Surrogate-model predictions

ML-DFT-HSE06 gives Fe replacing Hf next to Lu replacing Hf (Fe_Hf–Lu_Hf) in polar orthorhombic HfO2 in Pca21, #29 a binding energy (positive if they attract) (Fermi level at the conduction band's bottom) of -0.25 eV.